Crystal & Symmetry & Method & Electronic part of the relative permittivity (ε_el) \\
\hline
In4Al6BiSb7As2 & P1 & ML-r2SCANh & 11.3 \\
PbAgP3O9 & P212121 & ML-HSE & 2.90 \\